Machine-learning estimates, not calculations

We ran ML-predicted r2SCAN+rVV10 on P21/c Pd7Se2(100) on C2/c Ta2O5(100) (remark: this method failed a lab check: work of separation) and found that its W_sep is 0.84 J m⁻².
We ran ML-predicted r2SCAN+rVV10 on cubic Al (100) deposited on trigonal SiTe2 (01-11) and found that its W_sep is 0.96 J m⁻².